{"formula": "Hf4Co16Pd9Ru3", "sg": "Pm-3m", "xc": "ML-r²SCAN", "predicted Eg [eV]": 0.00}
{"formula": "In0.125Ga0.875As/In0.3125Al0.6875P heterojunction on GaAs(001)", "xc": "ML-HSE06 with spin–orbit coupling", "remark": "this method failed a lab check", "Ec(In0.3125Al0.6875P) - Ec(In0.125Ga0.875As) [eV]": 0.14}
{"formula": "Ba5La3Ga4N16", "sg": "P1, #1", "xc": "ML-r²SCAN", "formation energy per atom [eV per atom]": -0.80}
{"formula": "TiAu2", "sg": "Immm, #71", "xc": "ML-GGA-PBEsol", "electrical resistivity at 300 K [micro-ohm cm]": 29.6}
{"formula": "Be3(PO4)2", "sg": "C2/c", "xc": "ML-r²SCAN", "remark": "without LO-TO splitting", "maximum zone-center phonon frequency (no LO-TO splitting) [1/cm]": 1216}
{"formula": "amorphous Zr89Cu11 oxide", "xc": "ML-r²SCAN with HSE06's shift", "remark": "a learned potential made the glass; this method failed a lab check", "predicted E_Tauc [eV]": 4.53}
{"formula": "CaY2Se2S2", "sg": "P2/m, #10", "xc": "ML-r²SCAN+rVV10", "hole effective mass mh* [m0]": 0.78}
{"formula": "KV(SeO4)2", "sg": "P-1, #2", "xc": "ML-r²SCAN+U", "rigidity modulus [GPa]": 24.1}
{"formula": "K2YNpSe4", "sg": "P2/m, #10", "xc": "ML-HSE", "predicted Eg [eV]": 1.57}
{"formula": "Ge0.27Sb0.28Te0.4Se0.05 glass", "xc": "ML-r²SCAN+rVV10", "remark": "a learned potential made the glass", "formation energy E_f [eV per atom]": 0.05}
{"formula": "V4Co8Ga3Zn", "sg": "P4/mmm, #123", "xc": "ML-r²SCAN", "predicted Eg [eV]": 0.00}
{"formula": "Rb2BaUSe4", "sg": "P2/m", "xc": "ML-HSE", "predicted Eg [eV]": 2.17}
{"formula": "glassy Fe0.65W0.13Sn0.13C0.09", "xc": "ML-r²SCAN", "remark": "a learned potential made the glass", "density ρ [g/cm^3]": 9.45}
{"formula": "Ir3Ge", "sg": "Pm-3m, #221", "case": "migration of the Ir interstitial, path: the easiest", "xc": "ML-r²SCAN on a learned potential's paths", "migration barrier [eV]": 0.83}
{"formula": "FrNb3O8", "sg": "P2_1/c, #14", "xc": "ML-r²SCAN, quasi-harmonic to first order", "mean linear thermal expansion coefficient at 300 K from r2SCAN [10⁻⁶/K]": 9.2}
{"formula": "Ba9Si3W2N14", "sg": "Cmce, #64", "xc": "ML-r²SCAN", "electron band mass [m0]": 1.59}